Panel (b): Ca3CdS4 (#215), room-temperature ML-estimated lattice constant 7.08 Å. Panel (b): Ba2PC (#194), room-temperature ML-estimated lattice constant 4.549 Å.